Estimates, from a fitted model

ML-estimated Debye temperature [kelvins]:
Na₄Mn₃V₄S₁₅: 242
CdFe₂Sb₂(VS₄)₆ (R3̄, No. 148): 258
CaO₂Pt₂: 280
MgSnP: 286
LaNi₂P₁.₆₉Ge₀.₃₁: 408
LaRhAl₄Ge₂: 372
LaRu₁.₇Pd₀.₃P₂: 340
ScTe₃: 192
MgFe₂As₂ (I4/mmm, No. 139): 280
Hf₄Rh₂O: 181
PrAgSn: 252
Ni2Se4Si (Pnma): 264
CaIrBi2: 163
RbBH₄O₄: 338
YCoBO: 516
Eu3FeBi2Se4F7: 220